Estimated by a model fitted to DFT

1. wurtzite ZnO [P63mc], Cl replacing an O atom paired with Zn substituting for O: estimated HSE06 neutral binding energy 0.27 eV
2. hexagonal GaN, Mg_Ga substitution next to Na substituting for Ga: ML-HSE06 binding energy evaluated at the valence band's top 0.82 eV
3. beta-Si3N4 [P63/m], Ga on the N site next to an Y_Si substitution: surrogate HSE06 charge-neutral pair binding energy 2.52 eV
4. bixbyite In2O3 [Ia-3], extra Cl atom between lattice sites directly beside Zn substituting for In: surrogate HSE06 neutral complex dissociation energy 2.73 eV
5. 3C-SiC [F-43m], B substituting for Si next to a Sb_C substitution: ML-estimated HSE06 fixed-charge binding energy for B_Si(-1) + Sb_C(+1) → B_Si–Sb_C(0) 1.95 eV
6. diamond, Be_C substitution paired with chlorine on the carbon site: ML-estimated HSE06 binding energy of the complex formed via Be_C(-2) + Cl_C(+2) → Be_C–Cl_C(0) 5.72 eV
7. hafnon, HfSiO4, Ba on Hf's site next to Ta on Si's site: ML-HSE06 energy gain upon Ba_Hf(-2) + Ta_Si(0) → Ba_Hf–Ta_Si(-2) 0.34 eV
8. α-SnO, Na occupying one Sn site immediately neighbouring one S atom in place of a host O atom: ML-HSE06 complex binding energy, Na_Sn(-1) + S_O(0) + 2 h⁺ → Na_Sn–S_O(+1) 0.64 eV